Estimated by a model fitted to DFT

m-HfO2, nearest-neighbor pair of a Li interstitial and substitutional B on the Hf sublattice by surrogate HSE06 (remark: shallow levels aren't counted) → ε(0/-1) referenced to the valence band edge 4.83 eV